Neural-network predictions for materials that may not exist (not first-principles results).

[ML-r2SCAN+rVV10] MgScInSe4 (P4122): formation energy = -1.35 eV per atom
[ML-r²SCAN] GeIr3 (P63/mmc), neutral germanium monovacancy, germanium chemical potential at its upper limit: E_form = 1.74 eV
[ML-r2SCAN+rVV10] potassium tetrachloropalladate(II) (001)/cubic lanthanum aluminate (100) interface (remark: this method failed a lab check): work per unit area to separate the interface into two free surfaces = 0.80 J/m^2
[ML-r2SCAN+rVV10] non-crystalline GeSbSe (atomic ratio Ge:Sb:Se = 26:47:27) (remark: a learned potential made the glass): formation energy per atom = 0.01 eV per atom
[ML-r2SCAN+rVV10] AlAu6Zn (P-6m2), neutral zinc monovacancy, zinc chemical potential at its upper limit: E_form = 0.75 eV
[ML-r2SCAN+rVV10] non-crystalline GeTeSe (atomic ratio Ge:Te:Se = 33:27:40) (remark: a learned potential made the glass): Young's modulus = 19.0 GPa
[ML-r²SCAN] LaO6PtSb (P312), temperature: 300: isotopically pure average lattice thermal conductivity at 300 K (r2SCAN, BTE) = 9.1 W m-1 K-1
[ML-r²SCAN] FeMnTi2 (P4/mmm): plasma frequency ω_p = 4.84 eV